Approximate values from a learned model for materials that may not exist (not first-principles results):

Compound, Symmetry, System, Functional, Remark, Result
HfTiO4 (hafnium titanate), C2/c, H in an interstitial position (H_i), "an ML model of the study of a defect (r2SCAN, against HSE06's band edges, with one trapped carrier's self-interaction removed)", further charges may be stable, "defect formation energy (DFE) with E_F at the center of the band gap, under defect-favoring growth conditions 0.4 eV"
NaBaAlWO6, P4/nmm, "K on Ba's site, in the growth that favours it most", ML-r2SCAN with HSE06 band edges, further charges may be stable, formation energy with the Fermi level at midgap 0.4 eV
PNF2, Cmc2_1, "Ni in an interstitial position (Ni_i), in the growth that favours it most", ML-r2SCAN+rVV10 with HSE06 band edges, further charges may be stable, formation energy with the Fermi level at midgap 3.7 eV
Ca2Si3Sn5O15, C2/c, "Si on the Ca site (Si_Ca), in the growth that favours it most", ML-r2SCAN with HSE06 band edges, further charges may be stable, formation energy with the Fermi level at midgap 3.4 eV
Ag4HgGe2S7, Cc, "Al on Ge's site, in the growth that favours it most", ML-r2SCAN with HSE06 band edges, further charges may be stable, formation energy with the Fermi level at midgap 0.3 eV
CdSb2, I4122, interstitial H, "an ML model of the study of a defect (r2SCAN+rVV10, against HSE06's band edges)", further charges may be stable, "defect formation energy (DFE) with E_F at the center of the band gap, under defect-favoring growth conditions 1.1 eV"
Ca11Al14O32, C2, "substitutional La impurity at the Ca site (La_Ca), in the growth that favours it most", ML-r2SCAN with HSE06 band edges, further charges may be stable, formation energy with the Fermi level at midgap -1.4 eV
Sb2Te2S, R-3m, "vacancy on the Sb sublattice (V_Sb), in the growth that favours it most", ML-r2SCAN+rVV10 with HSE06 band edges, further charges may be stable, formation energy with the Fermi level at midgap 0.1 eV
Cu2B2OS3, C2, "vacancy on the Cu sublattice (V_Cu), in the growth that favours it most", ML-r2SCAN with HSE06 band edges, further charges may be stable, formation energy with the Fermi level at midgap -0.6 eV
Y6WO12, R-3, "substitutional Nb impurity at the W site (Nb_W), in the growth that favours it most", ML-r2SCAN with HSE06 band edges, further charges may be stable, formation energy with the Fermi level at midgap 0.2 eV
HfS2 (hafnium disulfide), P-3m1, "substitutional P impurity at the S site (P_S), in the growth that favours it most", ML-r2SCAN+rVV10 with HSE06 band edges, further charges may be stable, formation energy with the Fermi level at midgap 1.6 eV
In2SnTe, I-42d, substitutional Co impurity at the In site (Co_In), "an ML model of the study of a defect (r2SCAN+rVV10, against HSE06's band edges)", further charges may be stable, "defect formation energy (DFE) with E_F at the center of the band gap, under defect-favoring growth conditions 2.1 eV"
monoclinic calcium gallate, -, "H in an interstitial position (H_i), in the growth that favours it most", ML-r2SCAN with HSE06 band edges, further charges may be stable, formation energy with the Fermi level at midgap 0.1 eV
Hf3GeO8, I-42m, "O interstitial (O_i), in the growth that favours it most", ML-r2SCAN with HSE06 band edges, further charges may be stable, formation energy with the Fermi level at midgap 2.1 eV
CaGe2F6, P-1, "La on Ca's site, in the growth that favours it most", ML-r2SCAN+rVV10 with HSE06 band edges, further charges may be stable, formation energy with the Fermi level at midgap 0.8 eV
Ca4Ta6O19, I23, Ba on Ca's site, "an ML model of the study of a defect (r2SCAN, against HSE06's band edges)", further charges may be stable, "defect formation energy (DFE) with E_F at the center of the band gap, under defect-favoring growth conditions 0.0 eV"